Machine-learning estimates for possibly hypothetical materials:

The (10-11) surface of LiScPt2Al2 in P-3m1 was studied in ML-DFT (r2SCAN), where its surface energy equals 1.36 J/m².

Within ML-r²SCAN+U+rVV10, IrCs2Br2Cl2 in Cmce is found to have a mean electron mass of 7.9 electron masses.

Within ML-r²SCAN+rVV10, amorphous Co75Ti14Ge11 oxide (remark: a learned potential made the glass) is found to have a Young's modulus of 104 GPa.

Within ML-r²SCAN with HSE06 band edges, a titanium-site vacancy (VTi) in Ti3Hf2Pb5O15 in Pmm2 (in the growth limit that most favours this defect) (remark: further charges may be stable) is found to have a formation energy with Fermi level in mid gap of 0.21 eV.

the Ti(10-11)–1L-MoTe2 interface was studied in ML-r²SCAN+rVV10 with HSE06 band edges (remark: this method failed a lab check), where its electron barrier equals 0.67 eV.

Within ML-DFT (r2SCAN), a (10-10)-oriented InMgGd surface in P-62m is found to have a surface energy of 1.17 J/m².

Within an ML model of a dielectric-dependent hybrid with spin–orbit coupling, β-Ga0.5Al1.5O3/β-Al0.75In0.5Ga0.75O3, coherently strained to (010)-oriented β-Ga2O3 (remark: this method failed a lab check) is found to have an electron barrier from the first layer into the second of -1.52 eV.

Within ML-DFT (r2SCAN), Ba2Nb7Zn2SiGe2 in P3 is found to have a predicted band gap of 0.00 eV.

the Tl(0001)–1L-SnSe2 interface was studied in ML-r²SCAN+rVV10 with HSE06 band edges (remark: this method failed a lab check), where its electron barrier equals 0.04 eV.

melt-quenched amorphous S0.44As0.27Se0.18Ge0.11 was studied in an ML model of a learned potential, where its density equals 3.20 g/cm³.

Within ML-G0W0 with spin-orbit coupling, Y2SeS2 in Pnma is found to have a predicted band gap of 1.66 eV.

Within ML-DFT (r2SCAN), GeAgZn4 in F-43m is found to have a resistivity at 300 K of 16.3 μΩ cm.